Estimates, from a fitted model

Columns: ML-estimated Debye temperature θ_D [K]; ML-estimated volume per atom [Å³]; ML-estimated highest Raman-active frequency [cm⁻¹]; ML-estimated modulus of compression [GPa]
SnAg2BaS2O2: 210 20 577 48
Cd0.94Be0.06Te: 160 33 301 43
FeAuSi: 300 14.0 380 160
CsP2Ru2: 260 22 459 52
GeNdPt: 240 21 209 140
AgGe2P3: 340 20 416 80
Zr0.1Ta0.9: 250 18.6 189 180
As2Ru2Te: 330 18.2 312 120